# Approximate values from a learned model for possibly hypothetical materials

Within ML-r²SCAN+rVV10, N22H16F6O2S2 (space group P-1) is found to have a G-modulus of 7.6 GPa.
Within ML-DFT (PBEsol), Hf3CaAs4 (space group Cmmm) is found to have a G-modulus of 66 GPa.
Within ML-r2SCAN meta-GGA, MgSc2ZnCo2Ir2 (space group F-43m) is found to have a G-modulus of 55 GPa.
Sc4SbTe3 (space group R-3m) was studied in ML-r²SCAN+rVV10, where its G-modulus equals 37.3 GPa.
copper(II) metasilicate (space group Pmma) was studied in ML-r2SCAN meta-GGA, where its G-modulus equals 31.1 GPa.
Within ML-r²SCAN+rVV10, Pd8CrMn3 (space group R-3m) is found to have a G-modulus of 61 GPa.
Y5ThNbO12 (space group P1) was studied in ML-r2SCAN meta-GGA, where its G-modulus equals 74 GPa.
Ti24CsO6N21 (space group Cm) was studied in ML-r2SCAN meta-GGA, where its G-modulus equals 73 GPa.
Within ML-r²SCAN+rVV10, In3PS3 (space group Pmn21) is found to have a G-modulus of 16.1 GPa.
Ir4Sr3Ge16 (space group Pma2) was studied in ML-r²SCAN+rVV10, where its G-modulus equals 47.4 GPa.
calcium sulphite (space group Pnma) was studied in ML-r2SCAN meta-GGA, where its G-modulus equals 37.1 GPa.
EuPdGe3 (space group I4mm) was studied in ML-r2SCAN meta-GGA, where its G-modulus equals 32.8 GPa.
Within ML-r2SCAN meta-GGA, In3AuBa (space group I4mm) is found to have a G-modulus of 23.4 GPa.
Within ML-r2SCAN meta-GGA, NiSiN2 (space group Pna21) is found to have a G-modulus of 101 GPa.
Within ML-r2SCAN meta-GGA, Ta2Fe2CoGe3Ru3 (space group P-6m2) is found to have a G-modulus of 84 GPa.
Within ML-r2SCAN meta-GGA, Te8Au2C7 (space group P-3m1) is found to have a G-modulus of 19.4 GPa.